Rough figures, taken from calculations and perturbed at random

Formula & Space group & System & Functional & Remark & Result \\
\hline
fluorite-type CaF$_2$ & - & migration of the molybdenum interstitial, charge state +2 & approximate r2SCAN & r2SCAN's barrier changed by -0.50 eV from the smaller supercell to the larger, so it may not be converged in the cell's size; The program warned of excitonic_instability at the lowest form or on the highest hop, so an electronic state may not be the lowest; At the highest saddle the closed shell isn't the lowest electronic state; If the spin changes on the way, to 2 unpaired electrons, the barrier in r2SCAN in the smaller cell could be as low as 3.77 eV; If the spin changes on the way, to 4 unpaired electrons, the barrier in r2SCAN could be as low as 2.74 eV; If the spin changes on the way, to 4 unpaired electrons, the barrier in HSE06 could be as low as 2.74 eV & 3D migration barrier 4.36 eV \\
tetragonal ZrO$_2$ & - & migration of the lithium interstitial, charge state +1 & approximate r2SCAN & The r2SCAN search in the smaller supercell gave a path whose top lies 1.9 eV above this path's highest saddle in that same cell; r2SCAN's barrier changed by +1.64 eV from the smaller supercell to the larger, so it may not be converged in the cell's size; With this defect the whole of the smaller supercell can distort from the tetragonal structure, and fall in r2SCAN by 0.6 eV & 3D migration barrier 1.91 eV \\
bixbyite In$_2$O$_3$ & - & complex formed by silicon incorporated on the indium sublattice and aluminum incorporated on the indium sublattice & approximate HSE06 & - & binding energy E$_b$ (positive if bound) for Al$_\text{In}^{0}$ + Si$_\text{In}^{+}$ ⇌ (Al$_\text{In}$–Si$_\text{In}$)$^{+}$ 0.41 eV \\
cuprite Cu$_2$O & - & migration of the hydrogen interstitial, charge state -1 & approximate r2SCAN & The lowest form's or the saddle's largest moves, in the smaller cell and then in HSE06, add up to over 0.8 Å, so HSE06's value is less sure & 3D migration barrier 0.11 eV \\
tungstenite (WS$_2$) & P6$_3$/mmc & complex formed by nitrogen incorporated on the sulfur sublattice and molybdenum incorporated on the tungsten sublattice & approximate HSE06 & - & binding energy E$_b$ (positive if bound) for Mo$_\text{W}^{0}$ + N$_\text{S}^{0}$ ⇌ (Mo$_\text{W}$–N$_\text{S}$)$^{0}$ -0.32 eV \\
beta-Ga$_2$O$_3$ & C2/m & complex formed by sulfur incorporated on the oxygen sublattice and nitrogen incorporated on the oxygen sublattice & approximate HSE06 & - & binding energy E$_b$ (positive if bound) for N$_\text{O}^{+}$ + S$_\text{O}^{2+}$ ⇌ (N$_\text{O}$–S$_\text{O}$)$^{3+}$ 0.95 eV \\
orthorhombic HfO$_2$ & Pca2$_1$ & complex formed by a hafnium vacancy and fluorine incorporated on the oxygen sublattice & approximate HSE06 & F_O–v_Hf can rearrange into a lower defect; v_Hf can rearrange into a lower defect & binding energy E$_b$ (positive if bound) for F$_\text{O}^{+}$ + V$_\text{Hf}^{2-}$ ⇌ (F$_\text{O}$–V$_\text{Hf}$)$^{-}$ 1.58 eV \\
BeO & P63mc & B migration by the interstitial mechanism, wurtzite, charge +3 & approximate HSE06 & r2SCAN's barrier changed by +0.32 eV from the smaller supercell to the larger, so it may not be converged in the cell's size & 3D migration barrier 1.96 eV \\
orthorhombic YF$_3$ & - & migration of the sulfur interstitial, charge state -2 & approximate HSE06 & - & migration barrier in the (1 0 0) plane 0.74 eV \\
diamond cubic Si & Fd-3m & Sb on Si's site next to a vacancy of Si & approximate HSE06 & - & (+/0) donor level above the valence band 0.09 eV \\
wurtzite ZnO & - & complex formed by sulfur incorporated on the oxygen sublattice and sodium incorporated on the zinc sublattice & approximate HSE06 & a level of Na_Zn may be missing & binding energy E$_b$ (positive if bound) for Na$_\text{Zn}^{-}$ + S$_\text{O}^{0}$ ⇌ (Na$_\text{Zn}$–S$_\text{O}$)$^{-}$ -0.39 eV \\
alpha-quartz SiO$_2$ & - & complex formed by carbon incorporated on the silicon sublattice and aluminum incorporated on the silicon sublattice & approximate HSE06 & - & binding energy E$_b$ (positive if bound) for Al$_\text{Si}^{0}$ + C$_\text{Si}^{+}$ ⇌ (Al$_\text{Si}$–C$_\text{Si}$)$^{+}$ 0.88 eV \\
2H-AlN & - & complex formed by magnesium incorporated on the aluminum sublattice and germanium incorporated on the aluminum sublattice & approximate HSE06 & - & binding energy E$_b$ (positive if bound) for Ge$_\text{Al}^{+}$ + Mg$_\text{Al}^{0}$ ⇌ (Ge$_\text{Al}$–Mg$_\text{Al}$)$^{+}$ 0.32 eV \\
diamond-cubic Ge & - & complex formed by an interstitial fluorine atom and substitutional tin & approximate HSE06 & - & (+/-) transition level above the valence band -0.1 eV \\
diamond (C) & - & complex formed by an interstitial hydrogen atom and a vacancy & approximate HSE06 & - & (+/0) donor level above the valence band 0.18 eV \\
alpha-Al$_2$O$_3$ & - & complex formed by titanium incorporated on the aluminum sublattice and carbon incorporated on the oxygen sublattice & approximate HSE06 & - & binding energy E$_b$ (positive if bound) for neutral pair from neutral constituents 1.99 eV \\